Calculated results with some random noise added

Crystal, Space group, Case, Method, Remark, Result
monoclinic ZrO2, -, N on O's site next to interstitial F, approximate HSE06, N_O–F_i(+3) can rearrange into a lower defect; the host may rearrange around N_O–F_i(+3); N_O–F_i(0) can rearrange into a lower defect; N_O–F_i can rearrange into a lower defect, thermodynamic +3/0 level above the valence band 1.47 eV
cubic GaAs, -, Mg atom occupying a Ga site paired with a N_As substitution, approximate HSE06, -, binding energy (Fermi level at mid-gap) 0.6 eV
monoclinic HfO2, -, one La atom in place of a host Hf atom adjacent to Ta on the Hf sublattice, approximate HSE06, the host may rearrange around La_Hf–Ta_Hf(+2); the host may rearrange around La_Hf(+1), binding energy for La_Hf(+1) + Ta_Hf(+1) → La_Hf–Ta_Hf(+2) -0.05 eV
zinc-blende CdTe, F-43m, H_i interstitial, approximate HSE06, -, energy of the +1/-1 transition above the valence band top 1.8 eV
w-AlN, -, Hf on Al's site next to interstitial N, approximate HSE06, -, binding energy of the pair in charge state +2 -0.66 eV
wurtzite GaN, P63mc, nearest-neighbor pair of fluorine substituting for nitrogen and arsenic substituting for nitrogen, approximate HSE06, -, pair binding energy (As_N(0) + F_N(0) → As_N–F_N(0)) 1.14 eV
silicon, -, Au on Si's site next to Ga on Si's site, approximate HSE06, -, pair binding energy at total charge +1 1.61 eV
α-quartz SiO2, P3221, C atom occupying an O site next to C substituting for Si, approximate HSE06, -, thermodynamic +2/+1 level above the valence band 1.84 eV
sapphire (Al2O3), -, F substituting for O paired with Hf on the Al site, approximate HSE06, some electrons of F_O–Hf_Al(-4) may be the host's own; some electrons of Hf_Al(-2) may be the host's own, pair binding energy at total charge -4 2.39 eV
bixbyite In2O3, -, C on O's site next to Mg on In's site, approximate HSE06, C_O–Mg_In(+5) may not be converged; C_O(+6) may not be converged; the host may rearrange around Mg_In(+1), binding energy (positive if they attract) (Fermi level at the host's own trapped hole's level) 2.41 eV